Estimates, from a fitted model

Columns: ML-estimated average volume per atom [Å³]; ML-estimated highest phonon frequency [cm^-1]; ML-estimated formation enthalpy [eV/atom]; ML-estimated thermal conductivity [W/(m K)]; ML-estimated bulk modulus K [gigapascals]
Ba$_2$BN$_2$Cl: 23.0 1788 -1.66 2.13 46
Ru$_{0.2}$Pt$_{0.8}$O$_{1.96}$: 10.90 737 -0.68 20.6 250
SbON$_9$: 15.82 2440 0.57 1.59 11
TbGa$_{27}$GeRh$_7$: 16.66 289 -0.46 9.8 110
MoSe$_4$O$_4$F$_6$: 16.23 963 -1.51 1.10 21
Cs$_2$BeCl$_4$: 31.5 520 -2.16 0.71 14
LiTiBO$_4$: 10.03 1250 -2.91 4.42 80
SnCs$_6$P$_4$Cl$_6$: 35.5 454 -1.42 0.424 13
MnAgSb$_3$O$_6$: 15.98 689 -1.42 1.43 47
Sn$_3$HgBr$_{14}$: 35.8 262 -0.76 0.482 10
CaRbSnO3F: 16.02 754 -2.64 2.38 80
LuF$_2$: 14.08 388 -3.63 11.7 90
NbS11: 24.8 576 -0.33 2.00 12
SbYPbS$_4$: 24.1 325 -1.06 0.81 42
Sc$_2$FeO$_2$: 12.47 533 -2.46 5.4 140
C6OF5: 12.06 1854 -0.85 2.22 11
NaSm$_2$Te$_5$Ag$_3$: 29.0 173 -0.95 0.59 40
Nb$_4$O$_7$: 11.75 755 -2.68 3.05 230
Ag$_2$Al$_2$SnS$_6$: 22.3 486 -0.80 0.72 39
CsCu(CO$_3$)F: 15.28 1545 -1.76 1.78 36
Sc$_2$Si$_{0.8}$Sb$_{0.2}$Ir$_5$B$_2$: 13.29 609 -0.85 14.8 270
LiOs$_2$H$_7$Ru: 7.94 1674 -0.05 7.5 100
RbBiW$_2$O$_8$: 14.53 957 -2.05 1.36 73
AlH$_9$C$_3$: 10.14 3306 -0.14 3.83 8